Task: estimate the ML-r²SCAN result for LiRhSnS₄ (space group Imma, no. 74) (for T = 300 K).
Answer: isotopically pure lattice thermal conductivity 11.2 W/(m K)

Q: What does ML-r²SCAN+rVV10 give for Cu₂ZnSnTe₂S₂ (space group C2, no. 5) (for T = 300 K)?
A: The isotopically pure lattice thermal conductivity is 6.9 W/(m K).

Task: estimate the ML-r²SCAN+rVV10 result for ordered In₀.₂Ga₀.₈As (space group Imm2, no. 44).
Answer: mean lattice thermal conductivity with one isotope of each element at 300 K by the Boltzmann equation in r2SCAN 20.7 W/(m K)

Task: estimate the ML-r²SCAN result for Ca₂P₂O₇ (space group P1̄, no. 2).
Answer: mean lattice thermal conductivity with one isotope of each element at 300 K by the Boltzmann equation in r2SCAN 1.67 W/(m K)

Q: What does ML-r²SCAN give for Ag₈Al₈PoS₁₅ (space group C2, no. 5) (temperature: 300)?
A: The mean lattice thermal conductivity with one isotope of each element at 300 K by the Boltzmann equation in r2SCAN is 0.65 W/(m K).

Q: What does ML-r²SCAN give for Ba₃FeN₃ (space group Cmcm, no. 63) (for T = 300 K)?
A: The isotopically pure lattice thermal conductivity is 1.93 W/(m K).

Q: What does ML-r²SCAN+rVV10 give for BaSrMgAsP (space group P21)?
A: The mean lattice thermal conductivity with one isotope of each element at 300 K by the Boltzmann equation in r2SCAN is 2.32 W/(m K).

Q: What does ML-r²SCAN give for Ba₂Cu₂Cd₂S₅ (space group C2/m, no. 12) (for T = 300 K)?
A: The isotopically pure lattice thermal conductivity is 1.11 W/(m K).

Task: estimate the ML-r²SCAN+rVV10 result for Hf₃Zr₃Mn₂S₁₆ (space group R3̄m, no. 166) (for T = 300 K).
Answer: isotopically pure lattice thermal conductivity 5.1 W/(m K)

Q: What does ML-r²SCAN+rVV10 give for Ag₃Hg₂In₃Se₈ (space group P4̄, no. 81) (for T = 300 K)?
A: The isotopically pure lattice thermal conductivity is 0.39 W/(m K).

Task: estimate the ML-r²SCAN result for Cs2Ti(BrO3)6 (space group R-3) (at 300 K).
Answer: isotopically pure lattice thermal conductivity 0.82 W/(m K)

Q: What does ML-r²SCAN give for CsGdSe₂ (space group R3̄m, no. 166) (temperature: 300)?
A: The mean lattice thermal conductivity with one isotope of each element at 300 K by the Boltzmann equation in r2SCAN is 2.77 W/(m K).

Q: What does ML-r²SCAN give for Ag₄HfSe₄ (space group I4̄2m, no. 121)?
A: The mean lattice thermal conductivity with one isotope of each element at 300 K by the Boltzmann equation in r2SCAN is 0.47 W/(m K).

Task: estimate the ML-r²SCAN+rVV10 result for CaP₂ (space group P2₁/c, no. 14).
Answer: mean lattice thermal conductivity with one isotope of each element at 300 K by the Boltzmann equation in r2SCAN 2.30 W/(m K)

Task: estimate the ML-r²SCAN result for Sr₂LaSiO₈ (space group P1̄, no. 2) (for T = 300 K).
Answer: isotopically pure lattice thermal conductivity 1.84 W/(m K)

Q: What does ML-r²SCAN give for NbON (space group P21/c)?
A: The mean lattice thermal conductivity with one isotope of each element at 300 K by the Boltzmann equation in r2SCAN is 20.8 W/(m K).

Task: estimate the ML-r²SCAN+rVV10 result for ordered Sr₀.₇₅Ca₀.₂₅O (space group P3₁, no. 144) (for T = 300 K).
Answer: isotopically pure lattice thermal conductivity 4.6 W/(m K)

Q: What does ML-r²SCAN+rVV10 give for NdPS4 (space group I41/acd)?
A: The mean lattice thermal conductivity with one isotope of each element at 300 K by the Boltzmann equation in r2SCAN is 2.10 W/(m K).

Task: estimate the ML-r²SCAN result for CuGeAsTe (space group Pca2₁, no. 29).
Answer: mean lattice thermal conductivity with one isotope of each element at 300 K by the Boltzmann equation in r2SCAN 7.5 W/(m K)

Task: estimate the ML-r²SCAN+U result for NdFe(BO3)2 (space group R-3) (at 300 K).
Answer: isotopically pure lattice thermal conductivity 4.5 W/(m K)

Q: What does ML-r²SCAN give for Mg₂Al₂O₅ (space group P1̄, no. 2)?
A: The mean lattice thermal conductivity with one isotope of each element at 300 K by the Boltzmann equation in r2SCAN is 15.0 W/(m K).

Q: What does ML-r²SCAN give for NdZnAsO (space group P4/nmm, no. 129) (for T = 300 K)?
A: The isotopically pure lattice thermal conductivity is 6.4 W/(m K).

Q: What does ML-r²SCAN give for SmTiTe₃Br (space group C2/m, no. 12)?
A: The mean lattice thermal conductivity with one isotope of each element at 300 K by the Boltzmann equation in r2SCAN is 1.10 W/(m K).

Task: estimate the ML-r²SCAN result for Rb₂Cu₆Te₃Se (space group P3̄m1, no. 164).
Answer: mean lattice thermal conductivity with one isotope of each element at 300 K by the Boltzmann equation in r2SCAN 0.68 W/(m K)